Within ML-r²SCAN, CuGaMn$_4$Se$_8$ (F-43m) is found to have a Θ$_D$ of 248 K.